Surrogate-model predictions

crystal	functional	remark	result
P6_3/mmc V2AlC (10-10)/I-42d AgInS2 (101) interface	ML-predicted r2SCAN+rVV10	this method failed a lab check: work of separation	ideal work of separation (W_sep) 1.4 J/m²
I4/mmm In(001) on I-42d CuInS2(101)	ML-predicted r2SCAN+rVV10	this method failed a lab check: work of separation	ideal work of separation (W_sep) 0.9 J/m²
P6_3/mmc Tb (0001)/P2_1/m MoTe2 (001) interface	ML-predicted r2SCAN+rVV10	-	ideal work of separation (W_sep) 2 J/m²
Pnma PtSi (100)/C2/m Al2O3 (100) interface	ML-predicted r2SCAN+rVV10	this method failed a lab check: work of separation	ideal work of separation (W_sep) 0.6 J/m²
P63/mmc Hf(10-10) on Pm-3m HfRu(110)	ML-predicted r2SCAN+rVV10	-	ideal work of separation (W_sep) 4 J/m²
P6_3/mmc Mg (0001)/P-3m1 SrZn2As2 (10-11) interface	ML-predicted r2SCAN+rVV10	this method failed a lab check: work of separation	ideal work of separation (W_sep) 0.7 J/m²
P4/mmm NbRu (110)/R-3m PtCoO2 (0001) interface	ML-predicted r2SCAN+rVV10	-	ideal work of separation (W_sep) 6.7 J/m²
Fm-3m Co2MnGa(100) on Fm-3m Ac(100)	ML-predicted r2SCAN+rVV10	-	ideal work of separation (W_sep) 3 J/m²
Sr (111) on a C54-type TiSi2 (111) substrate	ML-predicted r2SCAN+rVV10	this method has passed no lab check, and failed one on pairs that react	separation work 1.8 J/m²
Pm-3m ScPd3(100) on Fm-3m NiSi2(110)	ML-predicted r2SCAN+rVV10	-	ideal work of separation (W_sep) 3.3 J/m²
Fm-3m CaO(100) on P-3m1 BaMg2Sb2(10-11)	ML-predicted r2SCAN+rVV10	-	ideal work of separation (W_sep) 0.5 J/m²
Fm-3m Na2Se (111)/P6_3mc CdSe (10-10) interface	ML-predicted r2SCAN+rVV10	-	ideal work of separation (W_sep) 0.4 J/m²
P6_3/mmc Ti2GaN (0001)/Pmmn Ag3Sn (001) interface	ML-predicted r2SCAN+rVV10	-	ideal work of separation (W_sep) 3.2 J/m²
I4/mcm Ta5Si3 (110)/Fm-3m Cs2TeCl6 (100) interface	ML-predicted r2SCAN+rVV10	this method failed a lab check: work of separation	ideal work of separation (W_sep) 0.7 J/m²
C2/m Sr2Ru3O10 (100)/Fd-3m LaPt2 (111) interface	ML-predicted r2SCAN+rVV10	-	ideal work of separation (W_sep) 3.8 J/m²
P6_3/mmc TiSe (10-10)/F-43m ZnSe (110) interface	ML-predicted r2SCAN+rVV10	this method failed a lab check: work of separation	ideal work of separation (W_sep) 0.3 J/m²
I4/mmm Sr4As2O(001) on P3121 GeO2(10-11)	ML-predicted r2SCAN+rVV10	-	ideal work of separation (W_sep) 1.7 J/m²
Fm-3m LaSe(100) on Fm-3m ZrO2(110)	ML-predicted r2SCAN+rVV10	this method failed a lab check: work of separation	ideal work of separation (W_sep) 1.2 J/m²
P6_3/mmc Nb4AlC3 (0001)/F-43m InSb (110) interface	ML-predicted r2SCAN+rVV10	this method failed a lab check: work of separation	ideal work of separation (W_sep) 2.3 J/m²
P63/mmc Ru(0001) on P4/mbm Nb3B2(100)	ML-predicted r2SCAN+rVV10	-	ideal work of separation (W_sep) 5.5 J/m²
Pm-3m ScPd3 (111)/P4_2/mnm TaO2 (101) interface	ML-predicted r2SCAN+rVV10	-	ideal work of separation (W_sep) 2.8 J/m²
I4/mmm TaNi2 (001)/P-4m2 InGaAs2 (100) [zincblende (110)] interface	ML-predicted r2SCAN+rVV10	this method failed a lab check: work of separation	ideal work of separation (W_sep) 2.7 J/m²
Im-3m W(110) on Pnma CoB(001)	ML-predicted r2SCAN+rVV10	-	ideal work of separation (W_sep) 5.7 J/m²
P4/mmm FePt (101)/P6_3/mmc Tl (10-10) interface	ML-predicted r2SCAN+rVV10	-	ideal work of separation (W_sep) 2 J/m²
P2_12_12 Pd7Se4 (010)/Pnma Cs2S (100) interface	ML-predicted r2SCAN+rVV10	this method failed a lab check: work of separation	ideal work of separation (W_sep) 0.7 J/m²
I4/mcm CoSn2(110) on Pm-3m TiIr3(100)	ML-predicted r2SCAN+rVV10	-	ideal work of separation (W_sep) 3.4 J/m²
P6_3/mmc GaSe (0001)/R-3m RbErO2 (10-14) interface	ML-predicted r2SCAN+rVV10	-	ideal work of separation (W_sep) 0.3 J/m²
Cmcm CrB(111) on Pm-3m CuAu3(100)	ML-predicted r2SCAN+rVV10	-	ideal work of separation (W_sep) 3.1 J/m²
Fm-3m Au (110)/R-3m SrNiF6 (11-20) interface	ML-predicted r2SCAN+rVV10	this method failed a lab check: work of separation	ideal work of separation (W_sep) 1.2 J/m²
Pbam Ru5Si3(010) on Pmc21 AlGaN2(010) [wurtzite (10-10)]	ML-predicted r2SCAN+rVV10	this method failed a lab check: work of separation	ideal work of separation (W_sep) 2.3 J/m²
Pm-3m Ti3InN(100) on P6/mmm SrAg5(0001)	ML-predicted r2SCAN+rVV10	-	ideal work of separation (W_sep) 2.1 J/m²
I4/mmm ZrAl3 (001)/Fddd TiSi2 (111) interface	ML-predicted r2SCAN+rVV10	-	ideal work of separation (W_sep) 2.4 J/m²